Surrogate-model predictions

With ML-estimated r2SCAN+rVV10, we obtain for the interface between K(110) and BaWO₄(101) (scheelite structure) (remark: this method failed a lab check: a work of adhesion's change between two substrates) an ideal work of separation (W_sep) of 0.63 J m⁻². Calculations on the LaSb(100) (Fm3̄m)/GeTe(110) (Fm3̄m) interface with ML-estimated r2SCAN+rVV10 (remark: this method failed a lab check: work of separation) yield a separation work of 0.65 J m⁻². With ML-estimated r2SCAN+rVV10, we obtain for the Zn(0001) (P6₃/mmc)/CaF₂(111) (Fm3̄m) interface (remark: this method failed a lab check: work of separation) a separation work of 0.43 J m⁻². With ML-estimated r2SCAN+rVV10, we obtain for the interface between CuAu(101) and HfO₂(111) (baddeleyite structure) (remark: this method failed a lab check: a work of adhesion's change between two substrates) an ideal work of separation (W_sep) of 0.89 J m⁻².